In place of calculations or measurements, all entries below give a machine-learned model's estimate of what the named method would yield. Some random noise has been added.

If you need the dopant segregation energy (positive if the dopant prefers the semiconductor interior to every interface site) for substitutional Be on the Ge site at the buried interface of Hf2Au-covered Ge(110) (remark: an idealized interface), ML-estimated r2SCAN gives -0.62 eV.
Within ML-estimated HSE06, the defect-pair binding energy (all species neutral, positive for attraction) for a single Cr interstitial taken up by a single vacancy in silicon comes to about 3.3 eV.
The ML-estimated r2SCAN prediction for the work of separation after relaxation of NiAl(110) bonded to FeB-type TiB(101) with a sheet density of 1.0e15 C atoms per cm² in between (remark: not checked against measurements) is 2.04 J/m².
Using ML-estimated HSE06, we find that the defect-pair binding energy for one Cl atom in place of a host C atom and one W atom in place of a host Si atom in adjacent positions in the 4H-SiC lattice (remark: all defects neutral) is 2.4 eV.
In the case of the first-neighbour pair formed by an extra Zn atom between lattice sites and the As_Se substitutional defect in bulk 2H-WSe2, the binding energy (energy released when two neutral defects form a neutral pair) from ML-estimated HSE06 is 1.9 eV.
The binding energy (energy released when two neutral defects form a neutral pair) that ML-estimated HSE06 assigns to the H-on-Se substitution paired with a single Nb atom replacing W at nearest-neighbour distance in monolayer WSe2 is 0.8 eV.
For a substitutional Cu atom immediately neighbouring Li on a host lattice site in germanium (remark: all defects neutral), the pairwise binding energy expected from ML-estimated HSE06 is 1.1 eV.
For Cu on Si(110) with the Al_i defect at the interface (remark: an idealized interface), the interfacial segregation energy expected from ML-estimated r2SCAN is -2.20 eV.
Property: segregation energy (best interface site versus semiconductor bulk, negative values favour pile-up); system: interstitial Au located at the Si(001)/amorphous Nb2O5 boundary (remark: an idealized interface; a learned potential made the glass); ML-estimated r2SCAN value: about -2.9 eV.
